Learned estimates of DFT results for materials that may not exist

## TcCl₂F₅ (space group P1̄)
ML-HSE results
predicted energy gap: 1.11 eV

## BaLiB₃S₆ (space group Cc)
ML-DD-RSH-CAM with spin-orbit coupling results
predicted energy gap: 4.88 eV

## CdTlKF₆ (space group P312)
ML-HSE results
predicted energy gap: 5.15 eV

## NaLaO₂ (space group C2/m)
ML-HSE results
predicted energy gap: 4.96 eV

## LaRb₃As₂O₆ (space group P3̄m1)
ML-HSE results
predicted energy gap: 4.77 eV

## BaTeO₃ (space group P2₁)
ML-HSE results
predicted energy gap: 4.64 eV

## ScZn₆NaO₈ (space group P1)
ML-HSE results
predicted energy gap: 3.01 eV

## SnTa₄USe₈ (space group P2/m)
ML-HSE results
predicted energy gap: 0.00 eV

## SnInAg₂Se₄ (space group Pmn2₁)
ML-HSE results
predicted energy gap: 0.00 eV

## Cd₂SiSnO₆ (space group P2₁/c)
ML-HSEsol results
predicted energy gap: 3.21 eV

## Pd₃Mg₂Y₃ (space group Cmcm)
ML-HSE results
predicted energy gap: 0.00 eV

## Bi6ZnO8(SO4)2 (space group C2)
ML-HSE results
predicted energy gap: 4.18 eV

## Zn3BeS4 (space group I-42m)
ML-evGW0 results
predicted energy gap: 4.69 eV

## C₆H₁₇NO₂P₂ (space group P1̄)
ML-HSE results
predicted energy gap: 6.51 eV

## MgCuAgSiS₃Sb (space group Pc)
ML-HSE results
predicted energy gap: 1.62 eV

## ScZrCs₂SbSe₄ (space group P1)
ML-HSE results
predicted energy gap: 0.94 eV